Surrogate-model predictions

Al0.75Ga0.25As0.8125P0.1875–In0.1875Al0.25Ga0.5625As0.4375P0.5625 heterointerface (substrate: Si(001)); ML-HSE06 + SOC (remark: this method failed a lab check); VBO (first layer − the second layer): -0.12 eV
CdGaAlSiAs4 [P-421m]; ML-DFT-r2SCAN; effective mass of holes: 0.42 m_e
Al0.0625Ga0.9375P0.6875Sb0.3125–gallium arsenide heterointerface (substrate: GaAs(110)); ML-HSE06 + SOC (remark: this method failed a lab check); VBO (first layer − the second layer): 0.13 eV
chromium manganese scandium sulfide (CrMnScS4) [Imma]; ML-DFT-r2SCAN; estimated band gap: 0.72 eV
barium magnesium fluoride (010) with a titanium disulfide (0001) overlayer; ML-r2SCAN+rVV10 with HSE06 band edges; VBO (film − the substrate): 3.72 eV
Co3AlAu intermetallic [Pm-3m], (100) facet; ML-RPBE; CO adsorption energy (RPBE): -1.37 eV
Ce1 S1 Se1(211) surface [F-43m]; ML-r2SCAN+rVV10; surface energy γ: 0.71 J/m2
Mg2TiGa intermetallic [P4/mmm]; ML-DFT-r2SCAN; estimated band gap: 0.00 eV